Learned estimates of DFT results for materials that may not exist (not simulated directly)

* Hg2ZnS3 (C2): ML-HSE06 + spin-orbit coupling hole effective mass m_h* 0.83 m0
* CsNbWO6 (No. 74): ML-r²SCAN hole effective mass m_h* 2.56 m0
* Ba2ThSe4 (Pbam): ML-r2SCAN+rVV10 hole effective mass m_h* 1.37 m0
* Sr5Bi2O2 (No. 123): ML-r2SCAN+rVV10 hole effective mass m_h* 0.308 m0
* AcMo3(BO3)4 (R32): ML-r2SCAN+U hole effective mass m_h* 8.1 m0
* C5H9N2O8Sm (No. 20): ML-r2SCAN+rVV10 hole effective mass m_h* 6.2 m0
* Gd5Y3O12 (C2): ML-r²SCAN hole effective mass m_h* 6.0 m0
* O20H20I2N8 (P-1): ML-r2SCAN+rVV10 hole effective mass m_h* 16.4 m0
* LiTi2(AsO4)3 (No. 167): ML-r²SCAN hole effective mass m_h* 2.16 m0
* Hf2O(AsO4)2 (No. 12): ML-r²SCAN hole effective mass m_h* 4.2 m0
* AuSiPSe3 (No. 2): ML-r2SCAN+rVV10 hole effective mass m_h* 1.04 m0
* neodymium oxyfluoride (NdOF) (No. 62): ML-r²SCAN hole effective mass m_h* 2.29 m0